None of the values below was calculated or measured; each is a machine-learned estimate of what the named method would yield. Some random noise has been added.

For the relaxed work of separation of corundum-type In2O3(01-12) coated with Cu(111), with N at a coverage of 0.24 ML at the boundary (remark: not checked against measurements), ML-r2SCAN yields 0.93 J/m2.
Question: For Ti(0001) bonded to TiB(210) (FeB structure) with C at 0.88 monolayer coverage in between (remark: not checked against measurements), what is the interfacial work of separation in ML-r2SCAN? Answer: 3.6 J/m².
Note on the Ga(010)-on-fluorite-type ThO2(110) interface carrying B at 1 monolayer coverage (remark: not checked against measurements): relaxed work of separation with ML-r2SCAN is 0.86 J/m².
For the relaxed film-substrate work of separation of the Ir(001)/bixbyite-type Y2O3(110) stack with 2.5e14 atoms/cm² of S between the layers (remark: not checked against measurements), ML-r2SCAN yields 1.4 J/m².
Using ML-r2SCAN, we find that the work of separation for Ni(111) on AlN(10-10) (wurtzite structure) with H at an areal density of 9.7 nm^-2 trapped beneath the film (remark: not checked against measurements) is 1.2 J/m².
Based on ML-r2SCAN, the work of separation for V(110) bonded to rutile-type TiO2(100) with 1/4 ML of Cl in between (remark: not checked against measurements) is estimated at about 1.4 J/m2.
For a system consisting of an interface holding 4.0 atoms/nm² of B between Re(0001) and β-silicon nitride-type Si3N4(0001) (remark: not checked against measurements), the ML-r2SCAN impurity-modified work of separation is 3.5 J/m².
If ML-r2SCAN+rVV10 is used for an interface holding C impurities at 5.6e14 cm⁻² between Ir(111) and V-ended aluminium diboride-type VB2(0001) (remark: this method has passed no lab check, and failed one on pairs that react), the resulting relaxed interfacial work of separation is 4.66 J/m².
